Values estimated by a neural network for possibly hypothetical materials (not first-principles results)

Task: estimate the ML-r2SCAN meta-GGA result for Mg6Pd2Ga intermetallic (Immm).
Answer: interband ε2 (0.5 eV) 130

Task: estimate the ML-r2SCAN, of the electrons alone, at long wavelengths result for MgPt(BO3)2 (R-3).
Answer: refractive index 2.07

Q: What does ML-r2SCAN meta-GGA give for MgScTiNb (P4mm)?
A: The volume is 20.5 Å³/atom.

Task: estimate the ML-r2SCAN meta-GGA result for La4Hf intermetallic (I4/m).
Answer: elastic constant (C33) 47 GPa

Q: What does ML-r2SCAN meta-GGA give for TaN2B6 (P6/mmm)?
A: The Poisson ratio is 0.214.

Q: What does ML-r2SCAN and r2SCAN+rVV10 give for C6H12Li2O12Te2 (P-1)?
A: The reflectance below the gap is 0.073.

Q: What does ML-r2SCAN meta-GGA give for Ba4TaGa15Pd2Ru2 (R-3m)?
A: The states at the Fermi level is 0.363 per eV per atom.

Q: What does ML-r2SCAN, of the electrons alone, at long wavelengths give for weberite strontium pyroantimonate?
A: The birefringence is 0.020.

Q: What does ML-r2SCAN meta-GGA give for Th2CrIn (P4/mmm)?
A: The reflectance (633 nm) is 60.1 %.

Q: What does ML-r2SCAN meta-GGA give for Fe2Bi2OsAu (P21/c)?
A: The lead of parallel spins over the best other order is -12 meV per magnetic atom.

Q: What does ML-r2SCAN+rVV10 give for the (130) surface of BaCaZnSbAs (Cmc21)?
A: The tensile surface stress averaged over directions is 0.42 N/m.

Q: What does ML-r2SCAN meta-GGA give for Y8MoSi7O28 (Cm)?
A: The cohesive energy is 6.82 eV/atom.

Q: What does ML-r2SCAN+U give for Sr3MgFe2(CO3)6 (P-1)?
A: The transverse sound speed is 3.04 km/s.

Task: estimate the ML-r2SCAN meta-GGA result for Ru3Al2Y intermetallic (Cmmm).
Answer: elastic constant (C33) 267 GPa

Q: What does ML-r2SCAN+U give for the gadolinium zinc nickel oxide Gd2ZnNiO6 (R-3)?
A: The hole mass (in the ab plane) is 1.79 m_e.

Task: estimate the ML-r2SCAN+rVV10 result for SrCu2Al3 intermetallic (P-3m1).
Answer: density 4.39 g/cm³

Task: estimate the ML-r2SCAN shifted to the HSE06 gap result for the cerium manganese bismuth sulfide Ce3MnBiS7 (P63).
Answer: estimated onset above band gap 0.046 eV

Q: What does ML-r2SCAN meta-GGA give for Ba6Mn5 intermetallic (Immm)?
A: The resistivity times mean free path is 68 ×10⁻¹⁶ Ω m².

Q: What does ML-r2SCAN meta-GGA give for Ca2BOs2 (C2/m)?
A: The least unscreened plasma energy over polarisations is 1.64 eV.

Task: estimate the ML-r2SCAN+U result for the (312) surface of NbV2Cl6F4 (I-4).
Answer: estimated gap at face 0.50 eV

Task: estimate the ML-HSE06 hybrid DFT result for CuMg2BS4 (I-4).
Answer: estimated band gap with spin-orbit coupling 3.27 eV

Task: estimate the ML-r2SCAN+U and HSE06 result for La2Sc2AsPO9 (P21/c).
Answer: refractive index 1.94

Task: estimate the ML-r2SCAN+rVV10 result for Nb21AuBr49Cl2 (Cmce).
Answer: elastic constant (C12) 15 GPa

Q: What does ML-r2SCAN meta-GGA give for CuZr9Sn2 intermetallic (P4/mmm)?
A: The elastic constant (C66) is 60.3 GPa.